Estimated by a model fitted to DFT

Formula & Symmetry & System & Functional & Migration barrier [eV] \\
\hline
silicon carbide (SiC) & F$\bar{4}$3m & diffusion of the Hf$_{Si}$-V$_{Si}$ complex, 3C, +1 charge state & ML-predicted r²SCAN & 5.7 \\
ZrO2 & P42/nmc & Ta migration by the interstitial mechanism, tetragonal, charge +3 & estimated r²SCAN & 2.15 \\